These calculated values have been blurred a little, so none is exact

monoclinic HfO2, substitutional Mg on the Hf site paired with Y at a site normally held by Hf at nearest-neighbour distance; approximate HSE06 (remark: the host may rearrange around Mg_Hf–Y_Hf(+1)); +1/0 ionization level above the VBM: 0.9 eV